Estimates for ideal, clean interfaces

Task: estimate the surrogate r2SCAN+rVV10 result for a film of Co2Si(100) on CuGaS2(103) (remark: this method failed a lab check: work of separation).
Answer: W_sep 2.34 J m-2

Task: estimate the surrogate r2SCAN+rVV10 result for a film of LiTl(110) on InGaP2(112) [zincblende (110)] (remark: this method failed a lab check: work of separation).
Answer: W_sep 1.02 J m-2

Task: estimate the surrogate r2SCAN+rVV10 result for a film of SnF4(001) on Cu3TaTe4(100).
Answer: W_sep 0.41 J m-2

Task: estimate the surrogate r2SCAN+rVV10 result for Pm-3m PrMg(100) on P4/nmm WO3(001) (remark: this method failed a lab check: work of separation).
Answer: W_sep 4.08 J m-2

Task: estimate the surrogate r2SCAN+rVV10 result for a film of Cu6Sn5(100) on Mo3Si(110).
Answer: W_sep 3.8 J m-2

Task: estimate the surrogate r2SCAN+rVV10 result for a film of LaS(100) on Sb2S3(100) (remark: this method failed a lab check: work of separation).
Answer: W_sep 1.19 J m-2

Task: estimate the surrogate r2SCAN+rVV10 result for Ce(001) deposited on BaWO4(101) (remark: this method failed a lab check: a work of adhesion's change between two substrates).
Answer: W_sep 0.81 J m-2

Task: estimate the surrogate r2SCAN+rVV10 result for a film of Ni2Si(001) on Ti3Se4(10-10).
Answer: W_sep 2.21 J m-2

Task: estimate the surrogate r2SCAN+rVV10 result for a film of SrPd5(10-10) on Ta(100).
Answer: W_sep 5.37 J m-2

Q: What does surrogate r2SCAN+rVV10 give for a film of ZnPdF6(01-12) on Si2N2O(100)?
A: The W_sep is 2.66 J m-2.

Task: estimate the surrogate r2SCAN+rVV10 result for a film of CuAu(001) on HfH2(101).
Answer: W_sep 2.92 J m-2

Task: estimate the surrogate r2SCAN+rVV10 result for a film of Sr2Sn(001) on KBrO3(11-20).
Answer: W_sep 1.87 J m-2